Estimates from a network trained on simulations for real and hypothetical materials:

NdBi2TiAsO9 (No. 4) by ML-HSE06 hybrid DFT (remark: 4f levels left out) => estimated band gap 3.9 eV
CaB2O4-I by ML-r2SCAN meta-GGA => electronic permittivity by r2SCAN 2.7
Rb5KI6 (No. 15) by ML-r²SCAN+rVV10 => hole mass 4 m_e
ML ZrNCl in contact with Ag(100) by ML-r²SCAN+rVV10 with HSE06 band edges (remark: this method failed a lab check) => electron barrier 0.1 eV
Nd3NbO7 (Cmcm), Nd migration by the vacancy mechanism, charge: 3, path: the easiest by ML-HSE06 on a learned potential's paths => migration barrier 2.0 eV
c-BN(110)/Be5Au interface by ML-r²SCAN with HSE06 band edges (remark: this method failed a lab check) => electron barrier 2.7 eV
(201)-oriented La3CoC3 surface (No. 51) by ML-r²SCAN+D4 => surface energy 1.0 J/m²
MgTa2O5 (P2/c), Mg vacancy by ML-HSE06 hybrid DFT (remark: further charges may be stable) => transition level above valence band (+1/0) 0.2 eV
BTaO4 (No. 60), native Ta interstitial (Ta_i) by ML-r²SCAN with HSE06 band edges (remark: further charges may be stable) => transition level above valence band (+1/0) 4.1 eV
amorphous SiSrBaON (36 at.% Si, 5.8 at.% Sr, 2.7 at.% Ba, 5.6 at.% O and 50 at.% N) by ML-r2SCAN meta-GGA (remark: a learned potential made the glass) => static dielectric constant 10
4H-SiC(0001)/ZrH interface by ML-r²SCAN with HSE06 band edges (remark: this method failed a lab check) => electron barrier 0.9 eV
CuZn(110) bonded to GeO2(101) (rutile type) by ML-r²SCAN+rVV10 (remark: this method failed a lab check) => work of separation 1.4 J/m²
H-terminated diamond(100)/Nb3Ga interface by ML-r²SCAN with HSE06 band edges (remark: this method failed a lab check) => electron barrier 4.9 eV
C10H16N4O7Zn (No. 26) by ML-r²SCAN+rVV10 => mean electron mass 6 electron masses
Li2ZnPS4 (I-42m) by ML-r2SCAN meta-GGA => mean lattice thermal conductivity with one isotope of each element at 300 K by the Boltzmann equation in r2SCAN 5 W/(m K)
Ni5CuAl6 (No. 65) by ML-DFT-LDA => shear modulus 84 GPa